Estimates from a network trained on simulations for possibly hypothetical materials

compound & symmetry & system & method & remark & result \\
\hline
LiVS2 & R3m & indium-for-lithium substitution & ML-HSE06 & further charges may be stable & transition level below conduction band (+1/0) 0.52 eV \\
VPt12In3 & P4/mmm & - & ML-r2SCAN & - & elastic constant (C12) 191 GPa \\
Li2MgHfO4 & P2/m & neutral O vacancy & ML-r2SCAN & - & change of the net moment by a vacancy -0.001 μB \\
GeSeF & C2/m & - & ML-r²SCAN+rVV10 & - & estimated least direct gap 1.88 eV \\
SrCa2Cu3 & Cmmm & - & ML-r2SCAN & - & rms Fermi velocity 5.87 ×10⁵ m/s \\
BaAs & P-62m & - & ML-HSE06 & - & reflectance below the gap 0.208 \\
ScNiMgIn & F-43m & - & ML-r2SCAN & - & reflectance (dip in reflectance) 37.5 % \\
Mg7Zr5C5 & C2/m & - & ML-r2SCAN & - & Debye temperature 472 K \\
SrY2S4 & Pnma & - & ML-r²SCAN+rVV10 and r²SCAN & - & strongest infrared line 204 cm-1 \\
ErS2 & C2/c & - & ML-r²SCAN+rVV10 & - & distance to the next conduction band 1.00 eV \\
Ba3ZrSc4Al8 & Pmma & - & ML-r2SCAN & - & reflectance (550 nm) 55.4 % \\
BaMg6Zn2SiO11 & Cm & - & ML-r2SCAN & - & electron polaron binding 135 meV \\
Mn2NiAl2B2 & P2/m & - & ML-r2SCAN & - & interband ε2 (0.5 eV) 47 \\
AgCu(TaO3)F2 & P63/m & - & ML-r2SCAN & - & vibrational free energy (1000 K) -302 meV/atom \\
Be2Si2As3P & C2 & (11-2) surface, from the bulk band edges & ML-r²SCAN+rVV10 & - & electron affinity 4.17 eV \\
Zr2PaMn2Si3GeSb2 & I-4m2 & - & ML-r2SCAN & - & size of the spin polarisation at Fermi level 0.4 % \\